(1 0 -2)-oriented monoclinic Zr-Pd-Pt compound Zr4PdPt3 surface (Pm) / ML-r²SCAN / vacuum work function: 3.86 eV